ZrO2(210) (polar orthorhombic hafnia structure) with an Y(0001) overlayer | ML-r2SCAN+rVV10 with HSE06 band edges | electron barrier 0.92 eV
TiO2(110) (rutile structure) with a Ti(0001) overlayer | ML-r2SCAN+rVV10 with HSE06 band edges | electron barrier 0.26 eV
In2O3(01−12) (corundum structure) with a TiN(001) overlayer | ML-r2SCAN+rVV10 with HSE06 band edges | electron barrier -0.65 eV
Li2O(111) (antifluorite type) with a Pb(001) overlayer | ML-r2SCAN+rVV10 with HSE06 band edges | electron barrier 5.10 eV
HfSiO4(101) (zircon type) with a V(110) overlayer | ML-r2SCAN+rVV10 with HSE06 band edges | electron barrier 2.61 eV
Zr-terminated SrZrO3(010) (orthorhombic perovskite type) with a CoAl(110) overlayer | ML-r2SCAN+rVV10 with HSE06 band edges | electron barrier 1.98 eV
LiCl(110) (rock salt type) with an Ir(111) overlayer | ML-r2SCAN+rVV10 with HSE06 band edges | electron barrier 4.38 eV
BaWO4(001) (scheelite type) with a Ta(110) overlayer | ML-r2SCAN+rVV10 with HSE06 band edges | electron barrier 1.53 eV
Na(110) on ZrO2(101) (tetragonal zirconia structure) | ML-r2SCAN+rVV10 with HSE06 band edges | electron barrier 0.57 eV
TiO2(001) (anatase structure) with an AgMg(110) overlayer | ML-r2SCAN+rVV10 with HSE06 band edges | electron barrier 0.04 eV
LiAlO2(100) (γ-LiAlO2 type) with a Cu3Au(111) overlayer | ML-r2SCAN+rVV10 with HSE06 band edges | electron barrier 2.71 eV
BaF2(111) (fluorite type) with a Co(0001) overlayer | ML-r2SCAN+rVV10 with HSE06 band edges | electron barrier 3.29 eV
Nb2O5(100) (B-type pentoxide type) with an Os(0001) overlayer | ML-r2SCAN+rVV10 with HSE06 band edges | electron barrier 0.87 eV
SrO(110) (rock salt type) with an Al(111) overlayer | ML-r2SCAN+rVV10 with HSE06 band edges | electron barrier 0.76 eV
ZnO(11−20) (wurtzite type) with a Co(0001) overlayer | ML-r2SCAN+rVV10 with HSE06 band edges | electron barrier 0.07 eV
Ru(0001) on KMgF3(110) (cubic perovskite structure) | ML-r2SCAN+rVV10 with HSE06 band edges | electron barrier 3.57 eV
Cu2O(111) (cuprite type) with a Pt(111) overlayer | ML-r2SCAN+rVV10 with HSE06 band edges | electron barrier 1.19 eV
BN(110) (zinc blende structure) with a TiAl(101) overlayer | ML-r2SCAN+rVV10 with HSE06 band edges | electron barrier 3.12 eV
SrHfO3(001) (orthorhombic perovskite type) with an Al(111) overlayer | ML-r2SCAN+rVV10 with HSE06 band edges | electron barrier 1.36 eV
Cu2O(111) (cuprite type) with a Re(0001) overlayer | ML-r2SCAN+rVV10 with HSE06 band edges | electron barrier 1.02 eV
Ga2O3(0001) (corundum structure) with a Cu3Au(111) overlayer | ML-r2SCAN+rVV10 with HSE06 band edges | electron barrier 1.96 eV
Li3PO4(110) (lithiophosphate type) with an In(101) overlayer | ML-r2SCAN+rVV10 with HSE06 band edges | electron barrier 4.43 eV
Pb(001) on AlF3(11−20) (rhombohedral trifluoride structure) | ML-r2SCAN+rVV10 with HSE06 band edges | electron barrier 1.16 eV
Ir(001) on BP(110) (zinc blende structure) | ML-r2SCAN+rVV10 with HSE06 band edges | electron barrier 1.48 eV